tetragonal Zn3Si2P2Se4 [#122] by ML-r2SCAN → bulk modulus 63 GPa